{"compound": "monoclinic double perovskite Sr2InNbO6", "system": "(010) surface plane, from the bulk band edges", "method": "ML-DFT-r2SCAN", "ionization potential [eV]": 6.88}
{"compound": "lead hydroxychloride", "space_group": "Pnma", "system": "(001) surface plane, from the bulk band edges", "method": "ML-DFT-r2SCAN", "ionization potential [eV]": 6.52}
{"compound": "Sr5(AsO4)3F", "space_group": "Pbam", "system": "(100) surface, from the bulk band edges", "method": "ML-DFT-HSE06", "ionization potential [eV]": 7.42}
{"compound": "ZnGa(CN2)N", "space_group": "Pmn2_1", "system": "(110) surface plane, from the bulk band edges", "method": "ML-DFT-HSE06", "ionization potential [eV]": 6.70}
{"compound": "Na2LiGaAs2", "space_group": "Cmce", "system": "(010) surface, from the bulk band edges", "method": "ML-DFT-r2SCAN", "ionization potential [eV]": 2.79}
{"compound": "In7As5Te3", "space_group": "P3m1", "system": "(0001) surface plane, from the bulk band edges", "method": "ML-DFT-HSE06", "ionization potential [eV]": 5.24}
{"compound": "FrAsP2O8", "space_group": "P-3", "system": "(11-20) surface, from the bulk band edges", "method": "ML-DFT-r2SCAN", "ionization potential [eV]": 9.13}
{"compound": "Cd2MnTe3", "space_group": "Imm2", "system": "(100) surface plane, from the bulk band edges", "method": "ML-DFT-HSE06", "ionization potential [eV]": 5.93}
{"compound": "Pb6CdWO10", "space_group": "C222_1", "system": "(110) surface plane, from the bulk band edges", "method": "ML-DFT-r2SCAN", "ionization potential [eV]": 5.21}
{"compound": "Ag2CaP2O7", "space_group": "P4_2/mnm", "system": "(210) surface plane, from the bulk band edges", "method": "ML-DFT-r2SCAN", "ionization potential [eV]": 6.23}
{"compound": "SnVO(PO4)", "space_group": "P31m", "system": "(3-1-21) surface, from the bulk band edges", "method": "ML-DFT-r2SCAN", "ionization potential [eV]": 5.53}
{"compound": "strontium cobalt tungstate", "space_group": "P2_1/c", "system": "(10-1) surface plane, from the bulk band edges", "method": "ML-r²SCAN+U", "ionization potential [eV]": 5.95}